Estimates from a network trained on simulations for real and hypothetical materials:

formula, method, remark, density [g/cm^3]
amorphous Al49Y28Zr23 oxide, ML-r2SCAN+rVV10, a learned potential made the glass, 4.4
Ca83B7Si7Al3 metallic glass, ML-r2SCAN, a learned potential made the glass, 2.0